Surrogate-model predictions for possibly hypothetical materials (not simulated directly).

When AuCr on amorphous SiO2 is calculated with ML-r²SCAN (remark: a learned potential made the glass), the work per unit area to separate the interface without relaxation is 0.29 J/m2.